Surrogate-model predictions

According to estimated r2SCAN+rVV10, a VIr3 (110)/Sb2Te3 (0001) stack (remark: this method failed a lab check: work of separation) has an ideal work of separation (W_sep) of 2.13 J/m^2.
At the estimated r2SCAN+rVV10 level, Fd-3m LaRh2(100) on F-43m AlSb(100) (remark: this method failed a lab check: work of separation) shows an ideal work of separation (W_sep) of 2.72 J/m^2.